According to ML-r2SCAN on a learned potential's paths, migration of the Be vacancy in rhombohedral MoWBeZnN₄ (R3m) (ion charge: 2, path: the easiest) has an activation barrier for hopping of 1.82 eV. At the ML-r2SCAN on a learned potential's paths level, migration of the Co vacancy in trigonal Co₁₀Sb₁₂O₅ (P3̄m1) (path: the easiest) shows an activation barrier for hopping of 2.01 eV. At the ML-r2SCAN+U on a learned potential's paths level, migration of the Mo vacancy in monoclinic MoTa₂O₇ (C2/c) (ion charge: 2, path: the easiest) shows an activation barrier for hopping of 3.05 eV. At the ML-r2SCAN on a learned potential's paths level, migration of the O vacancy in monoclinic NiCu₂O₃ (C2) (ion charge: -2, path: the easiest) shows an activation barrier for hopping of 1.18 eV. According to ML-r2SCAN on a learned potential's paths, Cu migration by the vacancy mechanism in SrCuO2 (R-3) (charge: 2, path: the easiest) has an activation barrier for hopping of 1.64 eV. According to ML-HSE06 on a learned potential's paths, migration of the Li vacancy in trigonal AgThLiAs₂ (P3m1) (ion charge: 3, path: the easiest) has an activation barrier for hopping of 0.94 eV. According to ML-HSE06 on a learned potential's paths, migration of the Al vacancy in tetragonal ordered Ga₀.₅Al₀.₅P (P4̄m2) (ion charge: 3, path: the easiest) has an activation barrier for hopping of 1.93 eV. At the ML-r2SCAN on a learned potential's paths level, migration of the Ag vacancy in trigonal AgNaSiF₆ (P321) (ion charge: 2, path: the easiest) shows an activation barrier for hopping of 0.36 eV. At the ML-r2SCAN+rVV10 on a learned potential's paths level, S migration by the vacancy mechanism in NbS2 (P63/mmc) (charge: -2, path: the easiest) shows an activation barrier for hopping of 1.04 eV. According to ML-r2SCAN on a learned potential's paths, H hopping between interstitial positions in triclinic C₁₆H₁₅NO₂ (P1) (ion charge: 2, path: the easiest) has an activation barrier for hopping of 0.54 eV. According to ML-r2SCAN on a learned potential's paths, Cr migration by the vacancy mechanism in ScCr4P2 (P42/mnm) (path: the easiest) has an activation barrier for hopping of 1.38 eV. According to ML-HSE06 on a learned potential's paths, Sr migration by the vacancy mechanism in SrAl2O4 (Pnma) (charge: 2, path: the easiest) has an activation barrier for hopping of 1.04 eV. At the ML-r2SCAN on a learned potential's paths level, Ge migration by the vacancy mechanism in YScGaGe (Amm2) (path: the easiest) shows an activation barrier for hopping of 1.28 eV. According to ML-HSE06 on a learned potential's paths, migration of the Ca vacancy in monoclinic SnPdCa₂O₆ (P2₁/c) (ion charge: 2, path: the easiest) has an activation barrier for hopping of 2.60 eV. At the ML-HSE06 on a learned potential's paths level, Na hopping between interstitial positions in tetragonal AlNaTe₂ (I4̄2d) (ion charge: 1, path: the easiest) shows an activation barrier for hopping of 0.08 eV. According to ML-r2SCAN on a learned potential's paths, migration of the Si vacancy in trigonal GaKSi (P3) (path: the easiest) has an activation barrier for hopping of 1.18 eV. According to ML-HSE06 on a learned potential's paths, migration of the Rb vacancy in tetragonal SnZnRb₂Se₄ (I4̄2m) (ion charge: 2, path: the easiest) has an activation barrier for hopping of 0.61 eV. According to ML-r2SCAN+rVV10 on a learned potential's paths, O migration by the vacancy mechanism in SnO2 (P-3m1) (charge: -2, path: the easiest) has an activation barrier for hopping of 1.41 eV. At the ML-HSE06 on a learned potential's paths level, migration of the O vacancy in monoclinic niobia (P2₁/m) (ion charge: -2, path: the easiest) shows an activation barrier for hopping of 0.97 eV. According to ML-r2SCAN on a learned potential's paths, migration of the O vacancy in monoclinic La₃Zr₆O₂ (C2/m) (path: the easiest) has an activation barrier for hopping of 2.16 eV. According to ML-r2SCAN on a learned potential's paths, migration of the La vacancy in orthorhombic lanthanum scandium oxide (Pnma) (ion charge: 3, path: the easiest) has an activation barrier for hopping of 3.49 eV. According to ML-r2SCAN on a learned potential's paths, migration of the Y vacancy in orthorhombic yttrium sesquisulfide (Fddd) (ion charge: 3, path: the easiest) has an activation barrier for hopping of 1.37 eV. At the ML-HSE06 on a learned potential's paths level, migration of the O vacancy in rhombohedral manganese disulfate (R3) (ion charge: -2, path: the easiest) shows an activation barrier for hopping of 0.89 eV. According to ML-r2SCAN on a learned potential's paths, migration of the Ra vacancy in tetragonal Ti₄CaRa₃O₁₂ (I4mm) (ion charge: 2, path: the easiest) has an activation barrier for hopping of 4.14 eV.